Compound; Space group; Theory; Remark; Result
amorphous Mo45Al42Zr6Co7; -; ML-r²SCAN; a learned potential made the glass; density (d) 6.89 g cm⁻³
AlPd5Se2(001); I4/mmm; ML-r2SCAN+rVV10; -; WF 5.11 eV